Learned estimates of DFT results for materials that may not exist:

When WCd7F8Sn16As32 (space group P-4) is calculated with ML-r2SCAN+rVV10, the ΔHf is -0.37 eV per atom.

We ran ML-r2SCAN+rVV10 on TiAl(101) in contact with MgB2(10−11) (remark: this method failed a lab check) and found that its W_sep is 3.01 J/m^2.

When Ag and Au on each other's sites in Au3Ag (space group Pm-3m) (charge: 0) is calculated with ML-DFT-r2SCAN, the total energy change on exchanging the positions of two nearby atoms is 0.09 eV.

When amorphous Hf32Mg29La26Y13 oxide is calculated with ML-r2SCAN+rVV10 (remark: a learned potential made the glass), the formation energy is -3.55 eV per atom.

We ran ML-r2SCAN+rVV10 with HSE06 band edges on the single-layer phosphorene/1T-TaS2 interface (remark: this method failed a lab check) and found that its n-type barrier height is 1.18 eV.

When CuSn2BP4 (space group #121) is calculated with ML-DFT-r2SCAN, the electronic dielectric permittivity εel (r2SCAN meta-GGA) is 14.4.

When Sr2Hg(BO3)2 (space group #12) is calculated with ML-r2SCAN+U, the effective mass of electrons is 0.63 m_e.

We ran ML-DFT-r2SCAN on Mg dissolved in Co at 550 K and found that its segregation free energy at grain boundaries (ΔF_seg) is -0.53 eV.